Neural-network predictions for known or invented materials (not simulated directly):

1. hexagonal BiNaTeSe (P63mc, #186): ML-r2SCAN+rVV10 shifted to the HSE06 gap n(E ⊥ c) at 589 nm 4.88
2. Fr6Cs9Mn2Cr3O20 (P-1), at 300 K: ML-r2SCAN+U phonon thermal diffusivity 0.326 mm²/s
3. La2PdRh4Si3 (C222): ML-r²SCAN stiffness matrix element C13 125 GPa
4. orthorhombic ordered Ba1.5Sr0.5Au (Cmmm, #65): ML-r²SCAN ε″ (interband, 2 eV) 7.3
5. Mn4Cr2In3S3 (Cmc21): ML-r²SCAN spin polarization ratio at the Fermi energy (absolute value) 1.4 %
6. PtSe2(0001) grown on SrAl4O7(110), fit 2: ML-r2SCAN+rVV10 shortest interatomic distance across the interface 2.53 Å
7. tetragonal LaSr2N (P4/nmm, #129): ML-r2SCAN+rVV10 ħω_p (intraband, unscreened) 2.76 eV
8. orthorhombic Ti2Bi2PbO9 (Cmc21, #36), temperature: 300 K: ML-r²SCAN lattice thermal conductivity (kL) 1.44 W/(m·K)